Estimates, from a fitted model

For each compound: ML-estimated band gap [eV]; ML-estimated volume per atom [Å³]
AlBr0.6Cl2.4, 6.18 26.3
NdAsSe, 0.92 23.8
Ba3C1.68Sb0.32S6, 2.75 26.3
Zn0.59Sn1.41N2, 1.43 13.44
CaSe0.03S0.97, 4.45 23.1
CuBi(PS3)2, 1.48 21.4
Na4PbS3, 2.28 23.9
GaAs0.49Sb0.51, 0.80 25.4
Er2WO6, 3.86 12.34
Al2S1.23Te1.77, 2.78 28.0
H4Zn3Ge4Br4O4, 3.85 19.34
TlNaS2, 2.09 23.9
Ca0.8Mn0.2YAlO4 (I4/mmm, no. 139), 4.51 11.26
Sr2Ca2P3, 1.66 26.5
Rb2VTlS4, 1.98 29.3
Bi2GePbSe6, 0.60 27.2
Tb3SiS6Cl, 2.83 21.7
Ca0.25Zn0.75MoO4, 3.69 14.21
Cd2SnS4 (Pnma, no. 62), 2.11 23.6
Al0.84Ga0.16P, 2.47 20.4
CsZr0.4W1.6O6, 3.52 15.81
PrS6Y3 (P21/m), 2.35 23.3
GaCu0.7Ni0.3Se2, 1.45 21.5
Sn0.1Ca0.9S, 3.48 23.1